Estimates from a network trained on simulations for possibly hypothetical materials (not calculations):

Crystal & Space group & Method & Reflectance at 650 nm [%] \\
\hline
Sc3Al2Zn2Ge & I-4m2 & ML-DFT (r2SCAN) & 54.0 \\
AgYSbO & Pnnm, No. 58 & ML-DFT (r2SCAN) & 32.9 \\
Al$_{3}$IrPtNiZr$_{3}$ & P-6, No. 174 & ML-DFT (r2SCAN) & 57.2 \\
ScHfIr4Ge2 & Amm2 & ML-DFT (r2SCAN) & 48.2 \\
MnCu8TeAu3 & Pmc21 & ML-DFT (r2SCAN) & 63.3 \\
Mn2Rh2Al & I4/mmm & ML-DFT (r2SCAN) & 56.5 \\
NbNi12As3 & P4/mmm & ML-DFT (r2SCAN) & 64.4 \\
Pd$_{8}$TiScZr$_{3}$ & I4$_{1}$/amd, No. 141 & ML-DFT (r2SCAN) & 47.4 \\
SnPtIn$_{2}$ & P6$_{3}$/mmc, No. 194 & ML-DFT (r2SCAN) & 69.1 \\
PdLa$_{2}$S & Cmcm, No. 63 & ML-DFT (r2SCAN) & 43.9 \\
InAu$_{4}$Cu & Pmmm, No. 47 & ML-DFT (r2SCAN) & 79.3 \\
AlZrHf & Fmmm, No. 69 & ML-DFT (r2SCAN) & 50.4 \\
MnWP$_{2}$ & P6$_{3}$/mmc, No. 194 & ML-DFT (r2SCAN) & 47.9 \\
Rh4InSb3 & Pm & ML-DFT (r2SCAN) & 53.4 \\
Bi$_{4}$Sc$_{6}$Ho$_{12}$As$_{2}$P$_{8}$N & Fm-3m, No. 225 & ML-DFT (r2SCAN) & 35.7 \\
Os$_{3}$Al$_{6}$MgBa & P2$_{1}$/m, No. 11 & ML-DFT (r2SCAN) & 48.0 \\